Approximate values from a learned model for materials that may not exist.

- Al2Tc (P-3m1): ML-r²SCAN+rVV10 predicted electronic band gap 0.00 eV